Values estimated by a neural network (not calculations):

CaCuPtO4 [C2/c] was studied in ML-DFT (r2SCAN), where its static k value equals 10.4.